Predictions of a model fitted to DFT for real and hypothetical materials (not first-principles results)

crystal, method, remark, "Φ_m,eff [eV]"
"Rh₃Pt on top of a-Al₂O₃, interfacial oxygen 4.5 nm⁻²", ML-DFT (r2SCAN), a learned potential made the glass; this method failed a lab check, 5.95
NiV on top of a-SiO₂, ML-DFT (r2SCAN), a learned potential made the glass; this method failed a lab check, 4.25
crystalline Sc₃Hf on top of a-HfO₂, ML-DFT (r2SCAN), a learned potential made the glass; this method failed a lab check, 3.44
crystalline ZrHf on amorphous HfSiO4 with 4.5 O/nm² between them, ML-DFT (r2SCAN), a learned potential made the glass; this method failed a lab check, 3.89
W3Ti on amorphous Al2O3 with 7 O/nm² between them, ML-DFT (r2SCAN), a learned potential made the glass; this method failed a lab check, 4.53
"crystalline MoTiC₂ on top of a-Al₂O₃, interfacial oxygen 2 nm⁻²", ML-DFT (r2SCAN), a learned potential made the glass; this method failed a lab check, 5.04
"crystalline HfTcN₂ on top of a-ZrO₂, interfacial oxygen 2 nm⁻²", ML-DFT (r2SCAN), a learned potential made the glass; this method failed a lab check, 4.06
Ni₃Pt on top of a-Al₂O₃, ML-DFT (r2SCAN), a learned potential made the glass; this method failed a lab check, 4.69
"crystalline Hf₃Al on top of a-Al₂O₃, interfacial oxygen 2 nm⁻²", ML-DFT (r2SCAN), a learned potential made the glass; this method failed a lab check, 3.64
"TiW on top of a-Al₂O₃, interfacial oxygen 4.5 nm⁻²", ML-DFT (r2SCAN), a learned potential made the glass; this method failed a lab check, 4.01
crystalline Zr₃WN₄ on top of a-ZrO₂, ML-DFT (r2SCAN), a learned potential made the glass; this method failed a lab check, 3.53
CrLa on top of a-HfO₂, ML-DFT (r2SCAN), a learned potential made the glass; this method failed a lab check, 3.30